Estimated by a model fitted to DFT

At the ML-estimated HSE06 level, hafnium hopping via vacancies in ZnS (F-43m) (zinc-blende, on Zn's site, paired with a vacancy of Zn, charge -1) shows a migration energy of 1.63 eV. According to surrogate r2SCAN, Pt in interstitial configuration carrying total charge 0 in bulk 2H-WSe2 has a migration barrier of 1.31 eV. According to ML-estimated HSE06, a C_i interstitial next to a Cr_i interstitial in theta-Al2O3 (C2/m) (remark: shallow levels aren't counted) has a +1/0 ionization level above the VBM of 3.88 eV. At the ML-estimated HSE06 level, the O-on-S substitution next to one Mn atom in place of a host W atom in 2H-WS2 shows an association energy for Mn_W(0) + O_S(0) → Mn_W–O_S(0) of 0.06 eV. According to ML-HSE06, the Nb_Ga-Ti_Ga complex in β-Ga2O3 has a binding energy associated with Nb_Ga(0) + Ti_Ga(0) → Nb_Ga–Ti_Ga(0) of 0.03 eV. At the estimated HSE06 level, one K atom in place of a host In atom with substitutional Ga on the P site as its nearest neighbour in zinc-blende InP (remark: shallow levels aren't counted) shows a +2/0 thermodynamic level (from VBM) of 0.76 eV. According to ML-predicted r2SCAN, Sn on Si moving with a neighbouring V_Si in NiSi (Pnma) (orthorhombic) has an energy barrier for diffusion (excluding formation) of 1.85 eV. At the surrogate HSE06 level, one S atom in place of a host Si atom next to the K_i defect in diamond cubic Si (Fd-3m) shows a binding energy for E_F pinned at the conduction band's bottom of 0.8 eV. According to estimated HSE06, a P atom occupying a Sc site beside B in place of one Sc atom in bixbyite Sc2O3 has an energy lowering upon pairing, B_Sc(0) + P_Sc(-2) → B_Sc–P_Sc(-2) of 1.19 eV. At the ML-HSE06 level, the Re-on-Mg substitution next to a single Sc atom replacing Mg in rock-salt MgO shows a binding energy (positive if they attract) (Re_Mg(+2) + Sc_Mg(+1) → Re_Mg–Sc_Mg(+3)) of -0.76 eV. According to ML-estimated HSE06, a cobalt interstitial beside a carbon vacancy in C (Fd-3m) has a pair binding energy (v_C(-1) + Co_i(0) → v_C–Co_i(-1)) of 6.93 eV. At the surrogate HSE06 level, one H atom in an interstitial position as a nearest neighbour of Sb at a site normally held by Ga in zinc-blende GaP shows a stabilization energy of the pair in Sb_Ga(0) + H_i(-1) → Sb_Ga–H_i(-1) of 0.51 eV.